| Compound | Space group | Case | Functional | Remark | Result |
|---|---|---|---|---|---|
| CuBa$_{2}$F$_{6}$(100) surface | Cmce | from the bulk band edges | ML-r²SCAN | - | valence band maximum below the vacuum level 6.87 eV |
| Sr$_{3}$Ge$_{2}$(301) surface | P4/mbm | - | ML-GGA-PBEsol | - | surface energy per unit area 0.66 J/m^2 |
| a-Si$_{0.78}$Zr$_{0.09}$B$_{0.07}$Ca$_{0.06}$O$_{0.35}$N$_{1.04}$ | - | - | ML-r2SCAN+rVV10 | a learned potential made the glass | modulus of elasticity in tension 179 GPa |
| Cd$_{3}$LaPSe$_{3}$ | R3m | - | ML-HSE | - | estimated VBM–CBM gap 1.82 eV |
| Bi$_{2}$ScYO$_{6}$(021) surface | Cmm2 | from the bulk band edges | ML-HSE | - | valence band maximum below the vacuum level 5.91 eV |
| CeNa$_{2}$Rb$_{2}$S$_{4}$ | C2/m | - | ML-r2SCAN+rVV10 | - | effective mass of electrons 36 m_0 |
| CaHfO$_{3}$/CaZrO$_{3}$ heterostructure (substrate: BaTiO$_{3}$(001)) | - | - | an ML model of a dielectric-dependent hybrid with spin–orbit coupling | this method failed a lab check | conduction band discontinuity ΔE$_{c}$ (positive if higher in CaZrO$_{3}$) -0.54 eV |
| RaCuBaO$_{4}$(111) surface | Pnma | - | ML-r²SCAN | - | surface energy per unit area 0.58 J/m^2 |
| Al$_{2}$AuLa$_{5}$(041) surface | Pbam | - | ML-r2SCAN+rVV10 | - | work function Φ 3.11 eV |
| β-Al0.75In0.5Ga0.75O3/β-Ga2O3 on β-Al0.5Ga1.5O3(010) | - | - | an ML model of a dielectric-dependent hybrid with spin–orbit coupling | this method failed a lab check | conduction band discontinuity ΔE$_{c}$ (positive if higher in β-Ga$_{2}$O$_{3}$) 0.09 eV |
| Rb2MoF6 | No. 164 | - | ML-PBEsol+U | - | ε$_{∞}$ 2.29 |
| Y$_{3}$La$_{2}$C$_{5}$N$_{10}$F$_{5}$ | R3 | - | ML-r²SCAN | - | m$_{h}$ 2.99 m_0 |
| NPd$_{2}$Sn$_{4}$ | C2/m | - | ML-r²SCAN | - | modulus of rigidity (G) 35.1 GPa |
| Er$_{3}$Li$_{8}$Na$_{3}$O$_{10}$ | C2/c | temp. 300 K | ML-r²SCAN | - | isotopically pure lattice thermal conductivity 2.94 W/m·K |
| SrF$_{2}$(111) (fluorite type) with a Na(110) overlayer | - | - | ML-r2SCAN+rVV10 with HSE06 band edges | - | Schottky barrier to the conduction band 1.60 eV |
| Hg$_{4}$Mn | C2/c | - | ML-r²SCAN | - | average linear thermal expansion coefficient at room temperature 26.9 ×10⁻⁶ K⁻¹ |